1. intermetallic Sr9Ag16Au8 [P6_3/mmc]: ML-DFT (r2SCAN) estimated VBM–CBM gap 0.0 eV
2. a-Te-Sb-Y (23 at.% Sb and 4 at.% Y, balance Te): ML-r²SCAN+rVV10 (remark: a learned potential made the glass) formation energy per atom 0.0 eV atom⁻¹
3. C7H15B10CoS2 [P-1]: ML-r²SCAN+rVV10 me* 10 m_0
4. Tm12Sc18Si10Te15H5 [C2/m]: ML-DFT (r2SCAN) B0 73 GPa
5. gallium actinium phosphide (Ga3AcP4) [I-42m], P-on-Ac antisite defect (P_Ac): ML-DD-RSH-CAM (remark: further charges may be stable) (0/+) charge transition level above the VBM 0.5 eV
6. amorphous Y44Si32B24 oxide: ML-r²SCAN+rVV10 (remark: a learned potential made the glass) tensile modulus 87 GPa
7. Zr5Ra5P4N6 [I-42d]: ML-DFT (r2SCAN) hole mass 1.1 m_0
8. amorphous titanium tungsten oxide (W/(Ti+W) = 0.42): ML-r²SCAN+rVV10 (remark: a learned potential made the glass) mass density (ρ) 4.9 g cm⁻³
9. SiGa(110) [Pm-3m]: an ML model of the study of adsorption in HSE06+D4 (starting from r²SCAN's structures) S adsorption energy (HSE06+D4) -1.1 eV
10. Th2Pd2InBi [I-42d]: ML-DFT (r2SCAN) heat of formation -0.8 eV atom⁻¹
11. YSr2Ba2KO9 [P1]: ML-DFT (r2SCAN) ion-clamped dielectric constant 3.4
12. europium magnesium arsenide (EuMg2As2) [P-6]: ML-DFT (r2SCAN) estimated VBM–CBM gap 0.1 eV